According to ML-DFT (r2SCAN), Sr2VZrO6 (P-1, no. 2) has a magnon bandwidth of 44 meV. At the ML-r2SCAN with HSE06's shift level, amorphous Sn0.58Al0.17Zn0.14Si0.11O1.77 (remark: a learned potential made the glass; this method failed a lab check) shows a refractive index at 633 nm of 1.939. According to ML-DFT (r2SCAN), Co6InBi (P-6m2, no. 187) has an interband ε2 (1.5 eV) of 28.6. At the ML-r2SCAN+rVV10 level, Ta2VSe4S2 (R3m, no. 160) shows a density of 6.94 g/cm³. At the ML-r2SCAN, of the electrons alone, at long wavelengths level, Ho2BiSbS3O3 (P2_1, no. 4) shows a birefringence of 0.269. At the ML-DFT (r2SCAN) level, NaVGeO5 (C2/c, no. 15) shows an estimated least direct gap with spin-orbit coupling of 2.41 eV. According to ML-DFT (r2SCAN), Ba5Ce3MoO14 (P4_122, no. 91) has a hole mass (in the ab plane) of 3.9 m_e. According to ML-r2SCAN+rVV10, amorphous La0.81Sn0.19O1.59 (remark: a learned potential made the glass) has a mean coordination of the cations of 6.27. According to ML-r2SCAN shifted to the HSE06 gap, BaCu(PO4)F (P212121) has an onset of direct absorption at 1 per μm of 4.12 eV. At the ML-DFT (r2SCAN) level, V8W2Co (C2/m) shows an absorption of a small sphere in water (400 to 700 nm) of 10.7 μm²/μm³. According to ML-DFT (r2SCAN), La3FePd2In3 (P-62m) has a reflectance (dip in reflectance) of 45.3 %. According to ML-r2SCAN+rVV10, hexagonal MoTe2(0001)/tetragonal KrF2(101) has an interface dipole of -1.60 eV. According to ML-DFT (r2SCAN), LiCuAl4 (P4/mmm, no. 123) has an interband ε2 (5 eV) of 3.75. At the ML-DFT (r2SCAN) level, manganese metasilicate (MnSiO3) (P-1, no. 2) shows a largest atomic moment of 4.1 μB. According to ML-DFT (r2SCAN), Mg4Pt2Zn (R-3m) has a highest plasma frequency of 5.93 eV. According to ML-r2SCAN + spin-orbit coupling, Ba6La4Ga4Se9O9 (R-3) has a conduction spin splitting of 0.0 meV. According to ML-hybrid DFT (HSE06), CsRa(CO3)F (P-6m2, no. 187) has a birefringence of 0.087. At the ML-r2SCAN with HSE06 band edges level, substitutional I on the O site in hafnium oxide (HfO2) (Pca2_1, no. 29) (in the growth limit that most favours this defect) (remark: further charges may be stable) shows a formation energy with Fermi level at valence band top (charge +1) of 0.23 eV. According to ML-r2SCAN+rVV10, Ba2Au2Al (R-3m) has a lowest plasmon of 7.6 eV. According to ML-r2SCAN+rVV10 shifted to the HSE06 gap, KCdAuSe2 (Cmme, no. 67) has a refractive index at 589 nm of 2.60. At the ML-DFT (r2SCAN) level, La4NiZn (I4/mcm, no. 140) shows a lowest plasma frequency of 2.43 eV. At the ML-r2SCAN+U level, HfCr4Co9SnO30 (I-42m) shows a hole density of states mass of 7.5 m_e. According to ML-DFT (r2SCAN), UCo2Pd (I-4m2, no. 119) has an estimated band gap with spin-orbit coupling of 0.00 eV. According to ML-DFT (r2SCAN), La2ScTa3Pd18 (C2, no. 5) has an interband ε2 (1.5 eV) of 26.4. According to ML-DFT (r2SCAN), Ba3La2Sb4 (P1, no. 1) has an electron Frohlich coupling of 1.08. According to ML-r2SCAN+rVV10 shifted to the HSE06 gap, K2Na2Mo4S7O7 (C2/m, no. 12) has a refractive index at 589 nm of 2.55. According to ML-DFT (r2SCAN), Li7Mn2In2N7 (Amm2, no. 38) has a vibrational free energy (100 K) of 72.3 meV/atom. According to ML-r2SCAN+rVV10 shifted to the HSE06 gap, C20H13IO2S (P-1, no. 2) has an onset of direct absorption at 10 per μm of 3.56 eV. According to ML-DFT (r2SCAN), Hf2Co (C2/m, no. 12) has a hydrostatic bulk modulus of 131 GPa. According to ML-DFT (r2SCAN), La7Au5In6Ga3 (P-6) has a states at Fermi level with spin-orbit coupling of 0.517 per eV per atom. At the ML-DFT (r2SCAN) level, AgYFe10 (P4/mmm, no. 123) shows a lowest plasma frequency of 4.00 eV. At the ML-r2SCAN+rVV10 level, amorphous Hf74Mg15Lu6Si5 oxide (remark: a learned potential made the glass) shows a mean coordination of the cations of 6.05.